Formula  Method  Remark  Hole barrier from the first layer into the second [eV]
Al<sub>x</sub>Ga<sub>1−x</sub>P (x = 0.5625)/AlAs<sub>1−x</sub>P<sub>x</sub> (x = 0.4375), (001) orientation, at the in-plane lattice constant of In<sub>0.125</sub>Ga<sub>0.875</sub>As  ML-HSE06 with spin–orbit coupling  this method failed a lab check  0.1